crystal  theory  remark  Schottky barrier Φn [eV]
monolayer HfSe2 on Mo(111)  ML-r2SCAN+rVV10 with HSE06 band edges  this method failed a lab check  0.21
1L-GeS/IrTe2  ML-r2SCAN+rVV10 with HSE06 band edges  this method failed a lab check  1.69
1L-h-BN/NbC(100)  ML-r2SCAN+rVV10 with HSE06 band edges  this method failed a lab check  2.13
1L-InSe/PtTe  ML-r2SCAN+rVV10 with HSE06 band edges  this method failed a lab check  0.69